Approximate values: calculated results with some random noise added.

Within approximate r²SCAN, the maximum E_saddle among steps that move the dopant for Ga migration by the vacancy mechanism in AlN (P63mc, wurtzite, on Al's site, paired with a vacancy of Al, charge -3) comes to 1.18 eV.
For a system consisting of a substitutional Y impurity at the Hf site adjacent to a substitutional La impurity at the Zr site in HZO (Pc, an ordered alloy), the approximate HSE complex binding energy (La_Zr⁻ + Y_Hf⁻ → (La_Zr–Y_Hf)²⁻, energy released on pairing) is about -0.24 eV.
For Ir alloyed with Pb (T = 750 K), the ΔG_seg at grain boundaries at the approximate r²SCAN level of theory is about -1.49 eV.
Turning to the cubic ThTe(100)/TiO₂(112) (I4₁/amd) interface (remark: this method failed a lab check: a barrier's change between two metals on one substrate), the approximate r2SCAN+rVV10 with HSE06 band edges ΦBp amounts to 3.30 eV.
